Surrogate-model predictions

the Ta2Ni (110)/TaO2 (110) interface was studied in ML-predicted r2SCAN+rVV10, where its interface separation energy equals 3.13 J/m^2.
Within ML-predicted r2SCAN+rVV10, the WN (10-10)/Ba2ZnBi2 (010) interface (remark: this method failed a lab check: work of separation) is found to have an interface separation energy of 0.88 J/m^2.